Estimated by a model fitted to DFT

rutile SnO2 [P42/mnm], missing O atom beside a Si_Sn substitution by ML-estimated HSE06 -> defect-pair binding energy for Si_Sn(0) + v_O(+1) → Si_Sn–v_O(+1) 0.46 eV
α-Al2O3, Fe_Al-C_i complex by surrogate HSE06 (remark: shallow levels aren't counted) -> ε(-1/-2) − E_V 5.75 eV
4H-SiC [P63mc], one O atom in an interstitial position with the Te-on-Si substitution as its nearest neighbour by ML-HSE06 -> complex binding energy for total charge +2 0.15 eV
ZnTe, +2 state of interstitially diffusing Hf, zinc-blende by ML-estimated HSE06 -> energy barrier for diffusion (excluding formation) 1.59 eV
ZrN, vacancy-mediated S_N (V_N partner), rock-salt by ML-r2SCAN -> hopping barrier for long-range diffusion 3.88 eV
α-quartz GeO2, Fe on Ge's site next to Ni on Ge's site by estimated HSE06 (remark: shallow levels aren't counted) -> 0/-1 level, VBM-referenced 2.56 eV
polar orthorhombic HfO2, Cu occupying one Hf site and a single Nb atom replacing Hf on neighbouring sites by ML-HSE06 (remark: shallow levels aren't counted) -> energy of the -5/-6 transition above the valence band top 6.07 eV
silicon, Au on Si's site next to interstitial K by estimated HSE06 -> binding energy (positive if they attract) (Fermi level at the conduction band's bottom) 1.02 eV
α-quartz SiO2, nearest-neighbor pair of C at an O site and substitutional Ba on the Si sublattice by ML-estimated HSE06 -> stabilization energy of the pair in Ba_Si(0) + C_O(+1) → Ba_Si–C_O(+1) 7.17 eV
litharge-type SnO, Cd occupying one Sn site and Hf on the Sn sublattice side by side by ML-predicted HSE06 -> complex binding energy, Cd_Sn(0) + Hf_Sn(0) → Cd_Sn–Hf_Sn(0) 0.1 eV
zinc-blende BAs, one B atom in an interstitial position and the Ga-on-B substitution on neighbouring sites by ML-predicted HSE06 (remark: shallow levels aren't counted) -> location of ε(+1/0) above the valence band edge 1.11 eV
wurtzite GaN, Ta on Ga's site next to interstitial Ga by surrogate HSE06 -> neutral complex dissociation energy 1.55 eV
monoclinic ZrO2, C_O-Cr_i complex by ML-HSE06 -> stabilization energy of the pair in C_O(+1) + Cr_i(+1) → C_O–Cr_i(+2) 1.5 eV
bromellite (BeO), B at a site normally held by Be next to the Fe interstitial by ML-predicted HSE06 (remark: shallow levels aren't counted) -> CBM-referenced depth of ε(-2/-3) 1.58 eV
wurtzite AlN [P63mc], vacancy of N next to a vacancy of N by estimated HSE06 -> binding energy (positive if they attract) (Fermi level at mid-gap) -0.35 eV
hexagonal La2O3 [P-3m1], P occupying one La site next to H at an interstitial site by surrogate HSE06 (remark: shallow levels aren't counted) -> transition level for +3/+1 relative to the VBM 2.87 eV